These calculated values have been blurred a little, so none is exact.

Entry for Hf migration by the interstitial mechanism in WS2 (P63/mmc, bulk 2H, charge 0) (remark: In r2SCAN a form with the displaced host atom further from the guest, or the host further rearranged, lies up to 0.2 eV below the lowest compact form; If the spin changes on the way, to 2 unpaired electrons, the barrier in r2SCAN could be as low as 0.64 eV; If the spin changes on the way, to 2 unpaired electrons, the barrier in HSE06 could be as low as 0.69 eV): approximate HSE06 hybrid DFT migration barrier (within the (0 0 1) plane) = 0.74 eV.
For Ag migration by the interstitial mechanism in MoS2 (P63/mmc, bulk 2H, charge +1), the migration barrier (within the (0 0 1) plane) expected from approximate HSE06 hybrid DFT is 0.4 eV.
This section concerns R-3m Tl2O(0001) on P21/c Ca3WO6(001), whose work of separation in approximate r²SCAN+rVV10 is about 0.0 J/m².
Method: approximate r²SCAN (VASP, unrelaxed, cutoff ev: 450, datasets: semicore); property: segregation energy from the bulk; structure: wide sample 6 of the Si/amorphous Ti0.50Si0.50 interface with P in place of Si at site 5 of layer 1 (surrounded by 1 Ti and 4 Si); value: about -0.25 eV.
This section concerns a film of AgGaS2(101) on SrS2(112), whose conduction offset (film less substrate) in approximate r²SCAN+rVV10 with HSE06 band edges is about -0.6 eV.
